1. BaMoO4(112) [I41/a]/GdScO3(100) [Pnma] interface: ML-r2SCAN+rVV10 (remark: this method failed a lab check) work of separation per unit area 1.36 J m⁻²
2. AlAs(110) [F-43m]/PbBr2(100) [Pnma] interface, lattice match 3: ML-r2SCAN+rVV10 (remark: this method failed a lab check) work of separation per unit area 0.61 J m⁻²
3. AlP(110) [F-43m]/CdSe(0001)B [P63mc] interface, lattice match 2: ML-r2SCAN+rVV10 (remark: this method failed a lab check) work of separation per unit area 0.74 J m⁻²
4. Ti2InN(0001) [P63/mmc]/Zr2N2S(0001) [P63/mmc] interface: ML-r2SCAN+rVV10 (remark: this method failed a lab check) work of separation per unit area 3.84 J m⁻²
5. PdSi(011) [Pnma]/CaS(100) [Fm-3m] interface: ML-r2SCAN+rVV10 (remark: this method failed a lab check) work of separation per unit area 0.74 J m⁻²
6. P21/m TiS3(001) on P63/mmc WSe2(0001), fit 2: ML-r2SCAN+rVV10 (remark: this method failed a lab check) work of separation per unit area 0.32 J m⁻²
7. Sc2C(01-11) [P-3m1]/C(110) [Fd-3m] interface: ML-r2SCAN+rVV10 (remark: this method failed a lab check) work of separation per unit area 3.68 J m⁻²
8. NaI(100) [Fm-3m]/BaTe(100) [Fm-3m] interface: ML-r2SCAN+rVV10 (remark: this method failed a lab check) work of separation per unit area 0.38 J m⁻²
9. SiO2(10-10) [P3221]/Cd2GeAs4(001) [Pnma] interface: ML-r2SCAN+rVV10 (remark: this method failed a lab check) work of separation per unit area 1.39 J m⁻²
10. Fm-3m ZrO2(110) on P42/mnm CoF2(110): ML-r2SCAN+rVV10 (remark: this method failed a lab check) work of separation per unit area 1.40 J m⁻²
11. Pt(111) [Fm-3m]/CaGeN2(110) [I-42d] interface: ML-r2SCAN+rVV10 (remark: this method failed a lab check) work of separation per unit area 2.41 J m⁻²
12. ZrIr3(100) [Pm-3m]/PbSe(111) [Fm-3m] interface: ML-r2SCAN+rVV10 (remark: this method failed a lab check) work of separation per unit area 2.09 J m⁻²
13. MgPSe3(0001) [R-3]/Sr3SiO5(101) [P4/ncc] interface: ML-r2SCAN+rVV10 (remark: this method failed a lab check) work of separation per unit area 0.50 J m⁻²
14. Cu2GeS3(010) [Cc]/RbLaO2(10-14) [R-3m] interface: ML-r2SCAN+rVV10 (remark: this method failed a lab check) work of separation per unit area 0.83 J m⁻²
15. Fm-3m ScSb(100) on I-42m Cu2ZnSiTe4(103): ML-r2SCAN+rVV10 (remark: this method failed a lab check) work of separation per unit area 0.66 J m⁻²
16. Zn(0001) [P63/mmc]/InSe(0001) [P63/mmc] interface: ML-r2SCAN+rVV10 (remark: this method failed a lab check) work of separation per unit area 0.35 J m⁻²
17. P-6m2 TaN(11-20) on P42/mnm SnO2(101): ML-r2SCAN+rVV10 (remark: this method failed a lab check) work of separation per unit area 3.96 J m⁻²
18. Im-3m Na(110) on Fm-3m Al(111): ML-r2SCAN+rVV10 (remark: this method failed a lab check) work of separation per unit area 0.94 J m⁻²
19. CsF(100) [Fm-3m]/NbGa3(001) [I4/mmm] interface: ML-r2SCAN+rVV10 (remark: this method failed a lab check) work of separation per unit area 0.58 J m⁻²
20. CdTe(100) [F-43m]/GeSe(010) [Cmcm] interface: ML-r2SCAN+rVV10 (remark: this method failed a lab check) work of separation per unit area 0.29 J m⁻²
21. BeF2(10-11) [P3121]/GdGaO3(001) [Pnma] interface: ML-r2SCAN+rVV10 (remark: this method failed a lab check) work of separation per unit area 1.71 J m⁻²
22. ErMg(100) [Pm-3m]/CuSe2(010) [Pnnm] interface: ML-r2SCAN+rVV10 (remark: this method failed a lab check) work of separation per unit area 4.80 J m⁻²
23. Li(100) [Im-3m]/Rb2S(111) [Fm-3m] interface: ML-r2SCAN+rVV10 (remark: this method failed a lab check) work of separation per unit area 0.23 J m⁻²
24. P42/mnm TiO2(101) on Fm-3m CdO(100): ML-r2SCAN+rVV10 (remark: this method failed a lab check) work of separation per unit area 1.06 J m⁻²
25. P63/mcm Zr5Al3C(10-11) on P42/nmc ZrO2(001): ML-r2SCAN+rVV10 (remark: this method failed a lab check) work of separation per unit area 2.05 J m⁻²
26. PdCoO2(0001) [R-3m]/LaP(100) [Fm-3m] interface: ML-r2SCAN+rVV10 (remark: this method failed a lab check) work of separation per unit area 3.43 J m⁻²
27. P-62m Pt2Ge(10-10) on P42/mnm SnO2(100): ML-r2SCAN+rVV10 (remark: this method failed a lab check) work of separation per unit area 1.36 J m⁻²
28. CdS(110) [F-43m]/TaAs2(20-1) [C2/m] interface: ML-r2SCAN+rVV10 (remark: this method failed a lab check) work of separation per unit area 0.80 J m⁻²
29. Sn(100) [I41/amd]/BAs(110) [F-43m] interface: ML-r2SCAN+rVV10 (remark: this method failed a lab check) work of separation per unit area 1.07 J m⁻²
30. Im-3m Na(111) on R3m BaTiO3(11-20): ML-r2SCAN+rVV10 (remark: this method failed a lab check) work of separation per unit area 0.91 J m⁻²
31. Pt(111) [Fm-3m]/HfSi2(001) [Cmcm] interface: ML-r2SCAN+rVV10 (remark: this method failed a lab check) work of separation per unit area 4.69 J m⁻²
32. Pnma Na2S5(110) on P31c Si3N4(10-10): ML-r2SCAN+rVV10 (remark: this method failed a lab check) work of separation per unit area 1.16 J m⁻²